Machine-learned estimates follow: all values approximate what the named method would give, and none is a calculation or measurement. Some random noise has been added.

Evaluating the association energy (neutral pair from neutral constituents, isolated defects minus complex) for a Ta–Ru defect pair (Ta(i)–Ru(i)) in zinc-blende AlAs with ML-DFT-HSE06 gives about 1.2 eV.
Q: What is the ML-DFT-HSE06 binding energy Eb (> 0 is attractive) for neutral defects for a vacancy–Sb defect pair (Vac_P–Sb_P) in GaP? A: 0.52 eV.
Here the pairing energy for neutral defects (positive if bound) for the As_C–S_C complex in 3C-silicon carbide (F-43m, no. 216) is given by ML-DFT-HSE06 as about 0.7 eV.
According to ML-DFT-HSE06, the pair binding energy (positive means attraction) for neutral defects for Mo on Sn's site next to interstitial Ru in alpha-SnO (P4/nmm) equals about 2.56 eV.
Entry for Pd on Si's site next to Te on O's site in α-quartz SiO2 (P3221): ML-DFT-HSE06 binding energy (positive if they attract) (between neutral defects) = 4.2 eV.
In the ML-DFT-HSE06 description of an O monovacancy next to a Ga substitutional on Sc (VO–GaSc) in C-type Sc2O3, the Eb for neutral defects (energy released on pairing) is 0.5 eV.
Question: For a defect pair of carbon incorporated on the oxygen sublattice and a cerium vacancy (CO–VCe) in ceria (CeO$_{2}$) (Fm$\bar{3}$m), what is the binding energy (positive if they attract) (between neutral defects) in ML-DFT-HSE06? Answer: 3.3 eV.
The short answer is that the ML-DFT-HSE06 E<sub>bind</sub> for neutral defects (> 0 is attractive) for Sb<sub>Sc</sub>–Ca<sub>Sc</sub> in C-type scandia is about 4.97 eV.
ML-DFT-HSE06 predicts the complex binding energy (neutral defects, energy released on pairing) for a pair made of interstitial Zn and a Mn-for-Al substitution in alpha-alumina to be about 2.9 eV.
This section concerns As incorporated on the C sublattice next to Te incorporated on the C sublattice in 3C-silicon carbide (F-43m), whose pair binding energy (energy cost of separating the pair) for neutral defects in ML-DFT-HSE06 is -0.08 eV.
We consider Ni on W's site next to interstitial Sc in 2H-WSe2 (P63/mmc), for which the ML-DFT-HSE06 binding energy (positive if they attract) (between neutral defects) is 3.03 eV.
The ML-DFT-HSE06 prediction for the binding energy (positive if they attract) (between neutral defects) of the Ta-vacancy pair (Ta_Si–v_Si) in 4H-carborundum is 2.1 eV.
Question: For Ni on B's site next to W on B's site in cubic BAs (F-43m), what is the binding energy (positive if they attract) (between neutral defects) in ML-DFT-HSE06? Answer: 0.8 eV.
